Estimated by a model fitted to DFT

According to ML-predicted HSE06, a hafnium atom occupying a lanthanum site next to hafnium on the lanthanum site in hexagonal La2O3 has a binding energy (positive if they attract) (between neutral defects) of 0.53 eV.

At the ML-predicted HSE06 level, interstitial Cl immediately neighbouring the B-on-Ge substitution in diamond-cubic Ge shows a pair binding energy for a Fermi level at mid-gap of 0.67 eV.